Surrogate-model predictions

Task: estimate the ML-predicted r2SCAN+rVV10 result for an Im$\bar{3}$m V(100)/R$\bar{3}$m KTbS$_{2}$(10$\bar{1}$4) junction (remark: this method failed a lab check: work of separation).
Answer: separation work 1.93 J/m2

Q: What does ML-predicted r2SCAN+rVV10 give for Pm-3m LaZn(111) on I4/mmm TiGa3(101)?
A: The separation work is 2.63 J/m2.

Task: estimate the ML-predicted r2SCAN+rVV10 result for Cmcm YSi(001) on P-1 HfZrO4(001) [baddeleyite (001)] (remark: this method failed a lab check: work of separation).
Answer: separation work 1.76 J/m2

Q: What does ML-predicted r2SCAN+rVV10 give for a Pnma PtGe(001)/Pm$\bar{3}$n Nb$_{3}$Ge(100) junction?
A: The separation work is 3.45 J/m2.

Q: What does ML-predicted r2SCAN+rVV10 give for a P6$_{3}$/mmc Os(0001)/R$\bar{3}$ CaSnO$_{3}$(0001) junction (remark: this method failed a lab check: work of separation)?
A: The separation work is 0.62 J/m2.

Task: estimate the ML-predicted r2SCAN+rVV10 result for Pnnm PtGe2(110) on Pnma LaLuO3(100) (remark: this method failed a lab check: work of separation).
Answer: separation work 1.21 J/m2

Task: estimate the ML-predicted r2SCAN+rVV10 result for a P6$_{3}$/mmc Co(10$\bar{1}$0)/P6$_{3}$mc AlN(10$\bar{1}$0) junction (remark: this method failed a lab check: work of separation).
Answer: separation work 2.28 J/m2

Q: What does ML-predicted r2SCAN+rVV10 give for a Pnnm Zr$_{2}$Se(110)/Im$\bar{3}$m Li(100) junction?
A: The separation work is 1.54 J/m2.

Task: estimate the ML-predicted r2SCAN+rVV10 result for a Fm$\bar{3}$m Al(110)/P6$_{3}$/mmc Li$_{3}$As(10$\bar{1}$0) junction (remark: this method failed a lab check: work of separation).
Answer: separation work 0.84 J/m2

Task: estimate the ML-predicted r2SCAN+rVV10 result for Fm-3m Co2MnSi(111) on P-3m1 Ta2C(10-10).
Answer: separation work 5.2 J/m2

Q: What does ML-predicted r2SCAN+rVV10 give for a Fm$\bar{3}$m Cu(100)/I4/mcm W$_{2}$B(001) junction?
A: The separation work is 4.7 J/m2.

Q: What does ML-predicted r2SCAN+rVV10 give for P63/mmc Cd(10-11) on F-43m AlSb(110) (remark: this method failed a lab check: work of separation)?
A: The separation work is 0.94 J/m2.